hexagonal InCaPTe (P63mc), (10-10) surface plane | ML-r2SCAN+rVV10 | ionization energy 4.77 eV
monoclinic CaCF (C2/m), Ca vacancy (V_{Ca}), at the allowed chemical potentials that minimize its formation energy | ML-r2SCAN with HSE06 band edges (remark: further charges may be stable) | formation energy with the Fermi level at midgap 3.55 eV
orthorhombic Pd11CoTi3Sc (Amm2), (102) surface plane | ML-RPBE | E_ads(H) from RPBE -0.51 eV
amorphous Si0.8Ge0.2O2 on Si | ML-r2SCAN with hybrid band edges (remark: a learned potential made the glass; this method failed a lab check) | conduction band step from the semiconductor to the insulator 2.49 eV
junction between β-Ga2O3 and β-(Al0.625Ga0.375)2O3, (−201) orientation, at the in-plane lattice constant of β-Ga2O3 | an ML model of a dielectric-dependent hybrid + spin-orbit coupling (remark: this method failed a lab check) | valence band step from the second layer to the first layer 0.27 eV
Ba2NiZrO6 (C2/m) | ML-DFT-HSE06 | estimated band gap 2.62 eV
monoclinic Bi2CrMoY2C (Cm) | ML-DFT-r2SCAN | bulk modulus K 76 GPa
amorphous Si22Se30S48 (at.%) | ML-DFT-HSE06 (remark: a learned potential made the glass) | estimated electronic band gap ignoring tail states 3.13 eV
hexagonal Hf6BP2 (P-62m), (10-10) surface plane | ML-DFT-r2SCAN | energy of hydrogen adsorption with the regularized-restored SCAN (r²SCAN) functional -1.50 eV
monoclinic BiCdBeSbSe5 (Cm), Se-on-Be antisite defect (Se_{Be}) | ML-r2SCAN+rVV10 with HSE06 band edges (remark: further charges may be stable) | E(0/+1) - E_VBM 0.38 eV
junction between InAlP (In content 68.75%) and Zn0.75Mg0.25S0.1875Se0.8125, (110) orientation, at the in-plane lattice constant of GaAs | ML-HSE06 + spin-orbit coupling (remark: this method failed a lab check) | valence band step from the second layer to the first layer 0.74 eV
tetragonal CoRbO2 (I-42d) | ML-r2SCAN+U and HSE06 | optical permittivity ε_opt 4.19
Sr2LuNbO6 (Fm-3m) | ML-DFT-HSE06 | optical permittivity ε_opt 4.03
orthorhombic Rh2S3(100) on top of tetragonal V3B2(100) | ML-r2SCAN+rVV10 (remark: this method failed a lab check) | W_sep 4.08 J/m2
tetragonal Ir2MnTa (I4/mmm) | ML-DFT-r2SCAN | free-carrier plasma frequency 4.40 eV
Ti (P6/mmm), dilute In solute | ML-DFT-r2SCAN | solution energy referenced to the solute's elemental chemical potential -0.57 eV